Predictions of a model fitted to DFT for known or invented materials (not simulated directly)

According to ML-r²SCAN, the dilute limit of Ru doping in Y (yttrium) (Fm-3m) has an enthalpy of solution from the pure element of 0.02 eV.